ML estimates for materials that may not exist:

Co3Fe–HfSiO4 interface, with 7 O/nm² at the interface
functional: ML-r2SCAN
remark: a learned potential made the glass
unrelaxed interfacial separation energy per unit area: 1.50 J/m^2

crystalline Os3Tc on amorphous Al2O3
functional: ML-r2SCAN
remark: a learned potential made the glass
unrelaxed interfacial separation energy per unit area: 1.53 J/m^2

crystalline Tc–Al2O3 interface, with 2 O/nm² at the interface
functional: ML-r2SCAN
remark: a learned potential made the glass
unrelaxed interfacial separation energy per unit area: 1.72 J/m^2

crystalline MoTaN2–ZrO2 interface, with 4.5 O/nm² at the interface
functional: ML-r2SCAN
remark: a learned potential made the glass
unrelaxed interfacial separation energy per unit area: 4.55 J/m^2